ML-r2SCAN with HSE06's shift predicts that amorphous Si77Fe23 oxide (remark: a learned potential made the glass; this method failed a lab check) has a predicted Tauc gap of 4.98 eV.

ML-r2SCAN+rVV10 gives CuMg₂GaS₄ in Pmn2₁ a shear modulus of 25.7 GPa.

ML-r2SCAN meta-GGA gives the ZnO (0001̄)/TiCu interface an interface energy of -3.36 J/m².

ML-HSE06 hybrid DFT gives CdC₄O₄·2H₂O in P2₁/c an electronic permittivity of 2.84.

ML-r2SCAN with HSE06 band edges predicts that Mg on Pu's site in CdPuO2(TeO3)2 in C2/m (remark: further charges may be stable) has a transition level above valence band (0/-1) of 1.12 eV.

ML-r2SCAN+rVV10 with HSE06 band edges predicts that Pmn2₁ WTe₂ (001) on top of Pm3̄m BaZrO₃ (100) (remark: this method failed a lab check) has an electron barrier of 2.99 eV.

ML-r2SCAN meta-GGA predicts that the (202̄1) Ti₂Pt₃Si surface in P6₃/mmc has a surface energy of 1.94 J/m².

an ML model of a learned potential gives non-crystalline Si₀.₈₄La₀.₁Al₀.₀₆O₁.₃₅N₀.₃₈ a density of 2.93 g/cm³.

ML-r2SCAN meta-GGA predicts that the (111) RbAgHfS₃ surface in P2₁/m has a surface energy of 0.38 J/m².

ML-HSE06 hybrid DFT gives the (112̄0) Ba₂Sr₄Li₃Re₃N₁₂ surface in P6₃/m (from the bulk band edges) an ionization potential of 3.52 eV.

ML-HSE06 hybrid DFT predicts that SmZnPO in R3̄m has an electronic permittivity of 7.38.

an ML model of a dielectric-dependent hybrid + SOC predicts that the junction between β-(InₓGa₁₋ₓ)₂O₃ (x = 0.25) and β-Al₀.₅In₀.₂₅Ga₁.₂₅O₃ on β-Al₀.₅Ga₁.₅O₃(2̄01) (remark: this method failed a lab check) has an electron barrier from the first layer into the second of 0.47 eV.

ML-r2SCAN meta-GGA predicts that paired Ti-on-Fe and Fe-on-Ti antisites in TiFe₃ in P4/mmm (charge: 0) has an energy to exchange two nearby atoms of 0.17 eV.

ML-DD-RSH-CAM gives a Br_Te center in RhGeTe in Pbca (remark: further charges may be stable) a transition level above valence band (+1/0) of 0.52 eV.

ML-r2SCAN+rVV10 with HSE06 band edges predicts that Pm3̄m KZnF₃ (100) on Fm3̄m PbSe (100) has a valence offset (film less substrate) of -3.52 eV.

ML-r2SCAN meta-GGA gives Cu₅C₄Te in R3̄m a shear modulus of 45.5 GPa.

ML-r2SCAN+D3 gives non-crystalline Se₅₆Te₂₃Ge₁₈Ga₃ (remark: a learned potential made the glass) a formation energy of -0.10 eV/atom.

an ML model of a dielectric-dependent hybrid + SOC gives the junction between YScO₃ and AgTaₓNb₁₋ₓO₃ (x = 0.25) on BaSn₀.₂₅Ti₀.₇₅O₃(001) (remark: this method failed a lab check) an electron barrier from the first layer into the second of -3.29 eV.

ML-r2SCAN+rVV10 with HSE06 band edges predicts that P6/mmm TaB₂ (101̄1) on top of Imma Zn₂SnO₄ (010) [spinel (110)] (remark: this method failed a lab check) has an electron barrier of 0.17 eV.

ML-DFT (PBEsol) predicts that the (100) Ca₃GaN₃ surface in Cmcm has an ionization potential of 2.95 eV.

ML-r2SCAN with HSE06 band edges gives Si on Al's site in YAl3N4 in Cm (in the growth that favours it most) (remark: further charges may be stable) a formation energy with Fermi level in mid gap of -0.50 eV.

ML-r2SCAN+rVV10 with HSE06 band edges predicts that Ni (100)/single-layer GaSe (remark: this method failed a lab check) has an electron barrier of 0.94 eV.

ML-r2SCAN meta-GGA predicts that ScRhIn2 in P-3m1 has a formation energy of -0.60 eV per atom.

ML-r2SCANh predicts that Eu₅O₄(SeO₃)₂Cl₃ in C2/m has a static dielectric constant of 14.9.

ML-HSE06 + SOC gives the junction between In₀.₈₇₅Ga₀.₁₂₅As₀.₅Sb₀.₅ and AlₓGa₁₋ₓSb (x = 0.1875) on InAs(001) (remark: this method failed a lab check) an electron barrier from the first layer into the second of 0.77 eV.

ML-r2SCAN with HSE06 band edges predicts that O on As's site in B6As in R-3m (remark: further charges may be stable) has a transition level above valence band (+1/0) of 0.78 eV.

ML-r2SCAN meta-GGA gives LiBiZnF₆ in P3̄1c a static dielectric constant of 14.8.

ML-r2SCAN with HSE06 band edges gives Cl on O's site in Y2WO6 in P212121 (in the growth that favours it most) (remark: further charges may be stable) a formation energy with Fermi level in mid gap of 0.31 eV.

ML-r2SCAN meta-GGA gives amorphous As97Sc3 oxynitride with 15% N (remark: a learned potential made the glass) a formation energy of -1.61 eV/atom.

ML-r2SCAN+rVV10 gives Ca₁₄H₁₁C₄I₂N₉ in P2₁/c a mean electron effective mass of 1.55 electron masses.

ML-r2SCAN meta-GGA predicts that KWVO₆ in P1 has a mean electron effective mass of 4.8 electron masses.

ML-r2SCAN+rVV10 with HSE06 band edges gives R3̄m Bi (0001) on top of I4/mmm Sr₄P₂O (001) (remark: this method failed a lab check) an electron barrier of 0.98 eV.